Rough figures, taken from calculations and perturbed at random.

For a-Ti0.50(Si,Ge)0.50/Si0.5Ge0.5 interface model 9 with In_Ge in plane 3 (site 4, first shell of 2 Ge and 2 Si), the segregation energy with respect to a bulk site at the approximate HSE06+SOC level of theory is -0.64 eV.
This section concerns S-doped a-Ti0.50Si0.50/Si contact sample 13 (dopant on Si site 2, layer 1, coordination: 2 Ti + 3 Si), whose segregation energy with respect to a bulk site in approximate HSE06+SOC is -1.72 eV.
The approximate HSE06+SOC segregation energy with respect to a bulk site for Ga substituting for Si on the film side of the interface between Si and amorphous Ti0.50Si0.50 (sample 15, site 8, coordinated by 7 Ti and 2 Si) is -0.6 eV.
Approximate r²SCAN (VASP, relaxed) segregation energy with respect to a bulk site for an amorphous Ti0.62(Si,Ge)0.38 contact to Si0.5Ge0.5 with Se substituting for Si in the film (site 1 of sample 3, neighbours: 4 Ti, 3 Ge): -2.24 eV.
What does approximate HSE06+SOC give for the segregation energy with respect to a bulk site of In for Si in plane 2 (site 4, with 4 Si as neighbours) at a contact of amorphous Mo0.33Si0.67 on Si, sample 2? -2.0 eV.
Approximate HSE06+SOC puts the segregation energy with respect to a bulk site for Ga substituting for Si on the film side of the interface between Si and amorphous Ti0.50Si0.50 (sample 3, site 1, coordinated by 4 Ti and 3 Si) at -0.8 eV.
When the As-doped a-Ti0.50Si0.50/Si contact (sample 1, dopant on Si site 1 in plane 4, with 4 Si neighbors) is treated with approximate r²SCAN (VASP, relaxed), the segregation energy with respect to a bulk site is about -0.41 eV.
We report the approximate r²SCAN (VASP, relaxed) segregation energy with respect to a bulk site for the S-doped a-Ti0.33Si0.67/Si contact (sample 3, dopant on Si site 1 in plane 1, with 4 Si neighbors) as -1.10 eV.
Approximate HSE06 (Ansatz, unrelaxed, spin orbit: False) segregation energy with respect to a bulk site for In for Si in plane 3 (site 1, with 4 Si as neighbours) at a contact of amorphous Ti0.50Si0.50 on Si, sample 7: about -0.95 eV.
The predicted segregation energy with respect to a bulk site for In replacing Ge in layer 1 at an amorphous Ti0.33(Si,Ge)0.67 contact to Si0.5Ge0.5 (sample 2, site 3, nearest neighbours: 1 Ti, 2 Ge, 1 Si), using approximate HSE06+SOC, is about -0.61 eV.
Going by approximate HSE06 (VASP, unrelaxed, k points: 2), the segregation energy with respect to a bulk site for P substituting for Si on the film side of the interface between Si and amorphous Ti0.50Si0.50 (sample 8, site 13, coordinated by 6 Ti and 1 Si) should be -1.37 eV.
Within the approximate r²SCAN (VASP, relaxed) approximation, the segregation energy with respect to a bulk site for the B-doped a-Pt0.50Si0.50/Si contact (sample 3, dopant on Si site 1 in plane 4, with 4 Si neighbors) takes the value about 0.1 eV.
The segregation energy with respect to a bulk site that approximate r²SCAN (Ansatz, on VASP's structure) assigns to the As-doped a-Co0.50Si0.50/Si contact (sample 2, dopant on Si site 2 in plane 4, with 4 Si neighbors) is -0.77 eV.
Approximate HSE06+SOC | substitutional S on Ge site 6 of plane 5, with 1 Ge and 3 Si nearest neighbors, in wide sample 3 of an amorphous Ti0.50(Si,Ge)0.50 contact to Si0.5Ge0.5 | segregation energy with respect to a bulk site | -0.8 eV
Estimated segregation energy with respect to a bulk site for Se_Si at the a-Ti0.50(Si,Ge)0.50/Si0.5Ge0.5 contact (wide sample 6, layer 3, site 3, nearest neighbors: 4 Si) (approximate HSE06+SOC): -0.9 eV.
With exchange and correlation described by approximate r²SCAN (VASP, unrelaxed, k points: 4, spin orbit: False), the segregation energy with respect to a bulk site for the Sn-doped a-Mo0.33Si0.67/Si contact (sample 2, dopant on Si site 3 in plane 4, with 4 Si neighbors) is -0.3 eV.
In the approximate r²SCAN (VASP, unrelaxed) description of a substitutional phosphorus dopant at the a-Ti0.50(Si,Ge)0.50-on-Si0.5Ge0.5 contact (wide sample 10, atomic layer 3, Si site 1, neighbouring atoms: 1 Ge and 3 Si), the segregation energy with respect to a bulk site is about -0.68 eV.
The approximate r²SCAN (VASP, unrelaxed, k points: 4) number for the segregation energy with respect to a bulk site of a-Ti0.50(Si,Ge)0.50/Si0.5Ge0.5 interface model 4 with B_Ge in plane 5 (site 3, first shell of 1 Ge and 3 Si) is -0.3 eV.
